Approximate values from a learned model for materials that may not exist (not first-principles results)

When the junction between Ga0.375In0.625P and GaSb0.25As0.75 (substrate: GaAs(110)) is calculated with ML-HSE06+SOC (remark: this method failed a lab check), the conduction band offset ΔEc (positive if lower in In0.625Ga0.375P) is -0.01 eV.
When the junction between Al0.75Ga0.25As0.9375P0.0625 and AlAs0.3125P0.625Sb0.0625 (substrate: In0.6875Ga0.3125As(001)) is calculated with ML-HSE06+SOC (remark: this method failed a lab check), the conduction band offset ΔEc (positive if lower in Al0.75Ga0.25As0.9375P0.0625) is -0.28 eV.
We ran ML-HSE06+SOC on the junction between In0.1875Al0.125Ga0.6875As and Al0.4375In0.5625P (substrate: GaAs(110)) (remark: this method failed a lab check) and found that its conduction band offset ΔEc (positive if lower in In0.1875Al0.125Ga0.6875As) is 0.16 eV.
When GaP/AlAs on GaAs(001) is calculated with ML-HSE06+SOC (remark: this method failed a lab check), the conduction band offset ΔEc (positive if lower in GaP) is 0.06 eV.